MnH7C2PBr2O2 | ML-estimated volume per atom | 13.54 Å³ per atom
We study CrAl2, whose ML-estimated elastic constant c44 is 42 gigapascals.